{"formula": "palladium silicide PdSi64", "sg": "R-3m, no. 166", "xc": "ML-DFT-r2SCAN", "m*_DOS (electrons) [mₑ]": 0.86}
{"formula": "C14H15HfO5", "sg": "P1, no. 1", "xc": "ML-r²SCAN+rVV10", "m*_DOS (electrons) [mₑ]": 9.7}
{"formula": "La3Co2Sb3O14", "sg": "Cmcm, no. 63", "xc": "ML-r²SCAN+U", "m*_DOS (electrons) [mₑ]": 0.40}
{"formula": "YMg3InGaAs5", "sg": "P1, no. 1", "xc": "ML-DFT-r2SCAN", "m*_DOS (electrons) [mₑ]": 0.41}